Machine-learning estimates for possibly hypothetical materials (not first-principles results).

Crystal & Symmetry & Functional & Interband part of Im ε(ω) at a photon energy of 3 eV \\
\hline
CdInAs & No. 156 & ML-r2SCAN+rVV10 & 22 \\
La$_4$ZnIn$_{12}$Os$_4$Au$_3$ & No. 12 & ML-DFT (r2SCAN) & 16 \\
K3N & P6/mmm & ML-DFT (r2SCAN) & 2.0 \\
Y$_5$BaTi$_4$ & No. 123 & ML-DFT (r2SCAN) & 10 \\
Y$_4$GeAs$_2$S & No. 10 & ML-DFT (r2SCAN) & 9 \\
Y$_6$RuTe$_2$ & No. 189 & ML-r2SCAN+rVV10 & 11 \\
YPd$_2$Ga$_2$ & No. 129 & ML-DFT (r2SCAN) & 6.6 \\
PdPt$_5$Bi & No. 123 & ML-DFT (r2SCAN) & 12 \\
Ca$_5$Mg$_{15}$Ag$_4$S$_{24}$ & No. 187 & ML-DFT (r2SCAN) & 0.56 \\
Ti$_2$ReSi & No. 61 & ML-DFT (r2SCAN) & 20 \\
Mg$_6$CoTi & No. 200 & ML-DFT (r2SCAN) & 13 \\
Ba$_8$SbPb$_2$Se$_5$ & No. 82 & ML-r2SCAN+rVV10 & 5.5 \\
Ba$_3$In$_8$Ge$_3$ & No. 71 & ML-DFT (r2SCAN) & 13 \\
Sr$_3$CoRh$_8$ & No. 166 & ML-DFT (r2SCAN) & 11 \\
InCoNi$_6$Pd$_2$O$_{15}$ & No. 12 & ML-r2SCAN+U & 6.4 \\
Ca$_2$Rh$_2$In$_3$ & No. 12 & ML-DFT (r2SCAN) & 11 \\
Al1 Au1 Ir1 Mg3 Y3 & P$\bar{6}$ & ML-DFT (r2SCAN) & 9 \\
La4MgAg5 & P4/mmm & ML-DFT (r2SCAN) & 6.4 \\
LaAl$_2$FePd$_2$ & No. 1 & ML-DFT (r2SCAN) & 10 \\
Sr$_3$Cr$_2$Ge$_4$ & No. 12 & ML-DFT (r2SCAN) & 12 \\
W$_2$C & No. 58 & ML-DFT (r2SCAN) & 16 \\
Mg$_{16}$Fe$_3$Pd$_{40}$Ru$_{21}$ & No. 199 & ML-DFT (r2SCAN) & 14 \\
TaGe$_3$ & No. 44 & ML-DFT (r2SCAN) & 23 \\
HfFeIrPt & No. 47 & ML-DFT (r2SCAN) & 24 \\